Machine-learning estimates, not calculations

When a M-NdNbO4 (010)/cubic ZnS (110) junction is calculated with estimated r²SCAN+rVV10, the ideal work of separation is 0.57 J/m2.
When a cubic YN (100)/cubic SnTe (100) junction is calculated with estimated r²SCAN+rVV10, the ideal work of separation is 0.68 J/m2.
We ran estimated r²SCAN+rVV10 on Sr-terminated SrHfO3 (010) covered by Ca (001) (remark: this method failed a lab check: a work of adhesion's change between two substrates) and found that its ideal work of separation is 0.62 J/m2.
When an orthorhombic Ir2Si (001)/cubic Cs2GeF6 (111) junction is calculated with estimated r²SCAN+rVV10 (remark: this method failed a lab check: work of separation), the ideal work of separation is 0.35 J/m2.
When P63/mmc Ti3AlC2(0001) on Fd-3m HfW2(111) is calculated with estimated r²SCAN+rVV10, the ideal work of separation is 5.63 J/m2.
When a hexagonal Mg (10-10)/bcc Cs (110) junction is calculated with estimated r²SCAN+rVV10, the ideal work of separation is 0.57 J/m2.
When a fcc Cu (111)/monoclinic As2Se3 (010) junction is calculated with estimated r²SCAN+rVV10 (remark: this method failed a lab check: work of separation), the ideal work of separation is 0.9 J/m2.
When P63/mcm Y5Si3(10-10) on Pnma HfSi(110) is calculated with estimated r²SCAN+rVV10, the ideal work of separation is 2.37 J/m2.
When Pnma NiSi(001) on Pm-3m YbHg(100) is calculated with estimated r²SCAN+rVV10, the ideal work of separation is 2.74 J/m2.
When a tetragonal FePt (001)/hexagonal Zr5Si3 (0001) junction is calculated with estimated r²SCAN+rVV10, the ideal work of separation is 4.37 J/m2.
When an orthorhombic SrSn (010)/trigonal MgI2 (0001) junction is calculated with estimated r²SCAN+rVV10 (remark: this method failed a lab check: work of separation), the ideal work of separation is 0.29 J/m2.
We ran estimated r²SCAN+rVV10 on a cubic ZrC (100)/tetragonal MnGa (001) junction and found that its ideal work of separation is 2.72 J/m2.
We ran estimated r²SCAN+rVV10 on a tetragonal FePt (100)/tetragonal TiGa3 (112) junction and found that its ideal work of separation is 3.91 J/m2.
We ran estimated r²SCAN+rVV10 on Pm-3n W(110) on P63/mmc BaAgP(10-12) (remark: this method failed a lab check: work of separation) and found that its ideal work of separation is 2.4 J/m2.
We ran estimated r²SCAN+rVV10 on an orthorhombic Nb2C (100)/tetragonal SrAu2O4 (100) junction (remark: this method failed a lab check: work of separation) and found that its ideal work of separation is 5.14 J/m2.
We ran estimated r²SCAN+rVV10 on Pca21 HfO2(110) on Fm-3m KI(100) and found that its ideal work of separation is 0.79 J/m2.